Rough figures, taken from calculations and perturbed at random

We ran approximate HSE06 on the first-neighbour pair formed by the Lu_Hf substitutional defect and Al on the Hf sublattice in monoclinic HfO2 (remark: the host may rearrange around Al_Hf–Lu_Hf(+1); a lower state of Al_Hf–Lu_Hf(+1) may be missing; the host may rearrange around Al_Hf(+1)) and found that its binding energy (positive if they attract) (Al_Hf(+1) + Lu_Hf(0) → Al_Hf–Lu_Hf(+1)) is 1.69 eV.
We ran approximate HSE06 on Al substituting for Si adjacent to a single Ge atom replacing Si in α-quartz SiO2 and found that its 0/-1 thermodynamic level (from VBM) is 1.22 eV.
We ran approximate HSE06 on a single Ge atom replacing Si as a nearest neighbour of a single Ni interstitial in diamond cubic Si (remark: Ge_Si–Ni_i(+1) is lower with its parts further apart) and found that its energy lowering upon pairing, Ge_Si(0) + Ni_i(0) + h⁺ → Ge_Si–Ni_i(+1) is 0.36 eV.
When Ag substituting Ni and migrating via a Ni vacancy in NiSi (orthorhombic) is calculated with approximate r2SCAN, the migration enthalpy (in all three dimensions) is 2.74 eV.
When the Cl_O substitutional defect directly beside C at a site normally held by Al in α-Al2O3 is calculated with approximate HSE06 (remark: C_Al–Cl_O(-4) can rearrange into a lower defect; C_Al–Cl_O(-4) has rearranged away from the named sites; C_Al–Cl_O(-4) may not be converged; C_Al–Cl_O can rearrange into a lower defect; the host may rearrange around C_Al(-3); the host may rearrange around Cl_O(-1)), the binding energy at E_F = the conduction band's bottom is 5.95 eV.
When a complex of Cd on the Ga site and a Ga vacancy in wurtzite GaN (P63mc) is calculated with approximate HSE06 (remark: Cd_Ga–v_Ga(+1) can rearrange into a lower defect; the host may rearrange around Cd_Ga–v_Ga(+1); Cd_Ga–v_Ga(0) can rearrange into a lower defect; the host may rearrange around Cd_Ga–v_Ga(0); Cd_Ga–v_Ga can rearrange into a lower defect), the thermodynamic +1/0 level above the valence band is 0.94 eV.
We ran approximate HSE06 on the Al_Si-V_O complex in hafnon (HfSiO4) and found that its +2/+1 thermodynamic level (from VBM) is 0.66 eV.
When the Hf_Al-Ti_Al complex in wurtzite AlN (P63mc) is calculated with approximate HSE06 (remark: at or just beyond a band edge in HSE06), the transition level above valence band (-1/-2) is 5.67 eV.
When B on Si's site next to O on C's site in 4H-SiC is calculated with approximate HSE06, the neutral-state association energy is 4.44 eV.
We ran approximate HSE06 on diffusing H interstitials in the +1 charge state in Sc2O3 (Ia-3) (bixbyite) and found that its migration barrier (in all three dimensions) is 0.71 eV.
When P on Te's site next to a vacancy of Te in ZnTe (F-43m) is calculated with approximate HSE06 (remark: P_Te–v_Te can rearrange into a lower defect; v_Te can rearrange into a lower defect), the binding energy (positive if they attract) (between neutral defects) is 1.36 eV.
We ran approximate HSE06 on a nearest-neighbor pair of a H atom at an interstitial site and a H interstitial in hexagonal La2O3 (P-3m1) and found that its association energy for H_i(-1) + H_i(-1) → H_i–H_i(-2) is -0.41 eV.
We ran approximate HSE06 on the V_Si-H_i complex in zinc-blende SiGe (F-43m) (an ordered alloy) and found that its binding energy associated with v_Si(-1) + H_i(-1) → v_Si–H_i(-2) is 1.47 eV.
We ran approximate HSE06 on Si on Hf's site next to W on Hf's site in HfZrO4 (Pc) (an ordered alloy) and found that its energy lowering upon pairing, Si_Hf(0) + W_Hf(+1) → Si_Hf–W_Hf(+1) is 0.13 eV.
We ran approximate HSE06 on N on the C site next to a Si_C substitution in diamond and found that its energy gain upon N_C(+1) + Si_C(0) → N_C–Si_C(+1) is 0.98 eV.
We ran approximate HSE06 on the P-on-Si substitution and the B-on-Si substitution side by side in Si2N2O (Cmc21) and found that its energy lowering upon pairing, B_Si(0) + P_Si(+1) → B_Si–P_Si(+1) is 0.04 eV.
When a nearest-neighbor pair of Sn replacing an In atom and a Si atom occupying an In site in CuAu-I ordered InGaAs2 (P-4m2) (an ordered alloy) is calculated with approximate HSE06, the equilibrium binding energy at mid-gap is -0.29 eV.
When a nearest-neighbor pair of a H_i interstitial and a vacancy on the aluminum site in rhombohedral LaAlO3 is calculated with approximate HSE06 (remark: the host may rearrange around v_Al–H_i(+2); the host may rearrange around v_Al(+1)), the pair binding energy at total charge +2 is 1.8 eV.
When B on the Ga sublattice and N at a site normally held by As on neighbouring sites in zinc-blende GaAs (F-43m) is calculated with approximate HSE06 (remark: B_Ga–N_As(-2) has rearranged away from the named sites), the binding energy of the pair in charge state -2 is 0.54 eV.
We ran approximate HSE06 on the P-on-In substitution and the P_In substitutional defect on neighbouring sites in zinc-blende InP (remark: at or just beyond a band edge in HSE06) and found that its ε(+3/+2) − E_V is 0.38 eV.
We ran approximate HSE06 on a complex of indium at a gallium site and zinc at a gallium site in beta-Ga2O3 (C2/m) and found that its binding energy (positive if they attract) (between neutral defects) is -0.09 eV.
We ran approximate r2SCAN on Cr on interstitial sites [+3] in anatase TiO2 (unpaired electrons: 3) and found that its long-range migration barrier (in all three dimensions) is 1.65 eV.
We ran approximate HSE06 on one Mg atom in place of a host Ti atom in the first coordination shell of the Sr vacancy in tetragonal SrTiO3 (I4/mcm) (remark: sensitive to the host's soft mode; the perfect host can distort, which the reference lacks; Mg_Ti–v_Sr(-4) may not be converged) and found that its binding energy for Mg_Ti(-2) + v_Sr(-2) → Mg_Ti–v_Sr(-4) is -0.02 eV.
We ran approximate HSE06 on the Al_Ga-Li_Zn complex in crystalline InGaZnO4, with Ga and Zn ordered in rows and found that its binding energy of the +1 complex is 0.41 eV.